P4/nmm LaSF(001) on P3121 GeO2(10-10) was studied in ML-r²SCAN+rVV10 with HSE06 band edges, where its valence offset (film less substrate) equals 2.01 eV.